Compound	Space group	System	Functional	ΔE_f [eV]
Cd3Zn7In4Te15	P-3m1	neutral Cd vacancy, Cd-rich	ML-r2SCANh	0.66
tetragonal BiNNi₃	No. 139	neutral vacancy on the N sublattice (V_N), N-rich	ML-r2SCAN	0.40
orthorhombic ordered Ba₅Sr₀.₈₇₅Ca₀.₁₂₅Pd	No. 71	neutral vacancy on the Pd sublattice (V_Pd), Pd-rich	ML-r2SCAN	1.22
aragonite-type BLaO₃	-	neutral vacancy on the B sublattice (V_B), B-rich	ML-r2SCAN	8.92
tetragonal CuGe₂Nb	No. 129	neutral vacancy on the Ge sublattice (V_Ge), Ge-rich	ML-r2SCAN	1.45
orthorhombic CuS₄Tl₂V	No. 70	neutral vacancy on the Tl sublattice (v_Tl), Tl-rich	ML-r2SCAN+rVV10	1.54
hexagonal HfN₄Si₂	No. 194	neutral vacancy on the N sublattice (V_N), N-rich	ML-r2SCAN	4.01
monoclinic Bi₈Na₂Se₁₃	No. 12	neutral vacancy on the Se sublattice (V_Se), Se-rich	ML-r2SCAN+rVV10	1.75